Estimates, from a fitted model

Columns: ML-estimated band gap [eV]; ML-estimated compression modulus [gigapascals]
Co$_{2.9}$Ni$_{0.1}$O$_{4}$ = 1.46 220
Cl$_{0.92}$In$_{0.08}$ = 3.04 8
Rb$_{0.3}$Na$_{0.7}$Cu$_{2}$O$_{2}$ = 1.75 59
TiCs$_{8}$As$_{4}$ = 0.85 17
Al$_{4}$Se$_{3}$ = 1.59 45
La$_{2}$EuSe$_{4}$ = 1.44 64
Zn$_{2}$S$_{3}$O$_{8}$ = 5.06 36
SrGeN$_{2}$ = 3.36 120
K$_{2}$BaSiSe$_{4}$ = 3.29 23
V$_{2}$BiLaO$_{6}$ = 0.83 160
Er$_{2}$S$_{0.75}$O$_{2.25}$ = 4.56 140
YbCsSbClO3 = 3.10 35
TiH$_{6.8}$N$_{2}$Cl$_{1.2}$F$_{5}$ = 4.35 20
Cd0.1Hg0.9Te = 0.15 44
CuBi$_{2}$BaO$_{5}$ (Immm) = 1.58 58
Zn$_{2}$Al$_{0.05}$Ga$_{1.95}$Se$_{5}$ = 2.42 49
NaCrSe$_{2}$O$_{6}$ = 3.04 43
Fe0.22Ga0.78SeO0.05 = 1.68 50
Cd$_{2.4}$Mg$_{0.6}$Sb$_{2}$ = 0.34 44
Ba2PbS0.18O3.82 = 2.54 64
Be3Te0.02P1.98 = 1.53 100
Ba$_{4}$GeRu$_{3}$O$_{12}$ = 0.50 120
Pt0.4Ni0.6O2 = 0.83 90
Ga$_{0.98}$In$_{0.02}$Sb (F-43m) = 0.67 55